Values estimated by a neural network for materials that may not exist (not first-principles results)

tetragonal Ti$_2$TaRe$_2$Au$_2$ in I4/mmm by ML-r2SCAN meta-GGA → smallest principal plasma frequency 2.7 eV
tetragonal Mn$_2$Pt$_6$B in P4/mmm by ML-r2SCAN meta-GGA → smallest principal plasma frequency 3.7 eV
monoclinic Ti$_{16}$Si$_{31}$P in C2 by ML-r2SCAN meta-GGA → smallest principal plasma frequency 2.2 eV
orthorhombic Fe$_2$OsAl in Imma by ML-r2SCAN meta-GGA → smallest principal plasma frequency 3.5 eV
Hf3Co2Cu in Cmmm by ML-r2SCAN meta-GGA → smallest principal plasma frequency 3.5 eV
tetragonal Ta$_5$Hf$_4$Sc$_2$ in I$\bar{4}$2m by ML-r2SCAN meta-GGA → smallest principal plasma frequency 2.4 eV
tetragonal ZrRh$_2$Pt in P4/mmm by ML-r2SCAN meta-GGA → smallest principal plasma frequency 5.5 eV
Pt3SbTe2 in C2/c by ML-r2SCAN+rVV10 → smallest principal plasma frequency 3.1 eV